compound  symmetry  case  method  remark  result
Ti2WN4  Cmmm  -  ML-r2SCAN meta-GGA  -  formation energy -1.2 eV/atom
FePt/Ge(110) contact  -  -  ML-r2SCAN meta-GGA  -  interface energy 0.8 J/m²
interface of In₀.₇₅Al₀.₂₅P₀.₉₃₇₅Sb₀.₀₆₂₅ with CdS, strained to InP (110)  -  -  ML-HSE06 with spin–orbit coupling  this method failed a lab check  electron barrier from the first layer into the second -0.4 eV
lithium gadolinium nitride Li₃GdN₂  Ia-3  -  ML-r2SCAN+rVV10  -  formation energy -0.9 eV/atom
Mo(110)/SnO2-terminated cubic perovskite-type BaSnO₃(001) stack  -  -  ML-r2SCAN+rVV10 with HSE06 band edges  -  electron barrier -0.6 eV
intermetallic K₈Na₃Sn₁₃  R-3m  (11-20)-oriented surface  ML-r2SCAN meta-GGA  -  surface energy 0.3 J/m2
C11H19N3O3  P1  -  ML-r2SCAN+rVV10  -  shear modulus 6 GPa
BeLa2O4  Cmcm  -  ML-r2SCAN meta-GGA  -  electronic permittivity 4.3
Pmn21 Cu3PSe4(010) on P4/nmm BiOI(001)  -  -  ML-r2SCAN+rVV10 with HSE06 band edges  -  valence offset (film less substrate) 1.6 eV
Ca₂B₂Ga  C2/c  -  ML-r2SCAN meta-GGA  -  plasma frequency 2.9 eV
P6/mmm ThNi2(10-11) on P-1 Nb2Se9(001)  -  -  ML-r2SCAN+rVV10 with HSE06 band edges  this method failed a lab check  electron barrier 0.5 eV
SrCoO(BO₃)  Pccn  -  ML-r2SCAN meta-GGA  -  electronic permittivity 4.5
DyTh₃Ga₂Co₁₅Ru  I4/mmm  neutral Dy monovacancy (V_{Dy}), under dysprosium-rich conditions  ML-r2SCAN meta-GGA  -  formation energy 3.3 eV
hexagonal MoS₂(0001) on Hf₂N₂S(01-11)  -  -  ML-r2SCAN+rVV10  this method failed a lab check  work of separation 0.4 J/m²
BiSTaO₆  P4₂nm  calculated at 300 K  ML-r2SCAN+U  -  isotopically pure lattice thermal conductivity 1.8 W/(m K)
amorphous SiO₂/HfO₂ with a mixed-oxide dipole layer (75% Ag, 25% Sr)  -  -  ML-r2SCAN meta-GGA  a learned potential made the glass; this method failed a lab check; the HfO2 is largely crystalline  threshold shift -1.06 V